ML-HSE gives ZrSrC$_{2}$O$_{7}$ (C2) a high-frequency dielectric constant of 2.90.
ML-r²SCAN with HSE06 band edges predicts that Yb in contact with AlGaN$_{2}$(10$\bar{1}$0) (remark: this method failed a lab check) has an n-type SBH of 1.87 eV.